Calculated results with some random noise added

{"formula": "baddeleyite-type HfO2", "case": "C on O's site next to interstitial Li", "xc": "approximate HSE06", "remark": "the host may rearrange around C_O–Li_i(+7); C_O–Li_i(+7) may not be converged; C_O–Li_i(+5) may not be converged", "E(+7/+5) − E_VBM [eV]": 1.77}